Y3Tl2? ML-estimated Vickers hardness is 1.29 GPa.
CeSi3? ML-estimated Vickers hardness is 3.64 GPa.
Pt0.99Pd0.024Ni0.056Se2? ML-estimated Vickers hardness is 1.63 GPa.
Sc2.8Dy0.2Y5O12? ML-estimated Vickers hardness is 8.8 GPa.